Estimated by a model fitted to DFT

I4/mmm WSi2(001) on Pmc21 ScAlN2(010) [wurtzite (10-10)] / ML-predicted r2SCAN+rVV10 (remark: this method failed a lab check: work of separation) / work of separation: 2.62 J/m2
orthorhombic LaRh(010) on tetragonal PbTiO₃(100) / ML-predicted r2SCAN+rVV10 (remark: this method failed a lab check: work of separation) / work of separation: 2.75 J/m2
tetragonal Ti₅Se₄(100) on α-V₃S(101) / ML-predicted r2SCAN+rVV10 / work of separation: 1.8 J/m2
CsCl-type PrHg(111) on cubic SrF₂(111) / ML-predicted r2SCAN+rVV10 (remark: this method failed a lab check: work of separation) / work of separation: 0.58 J/m2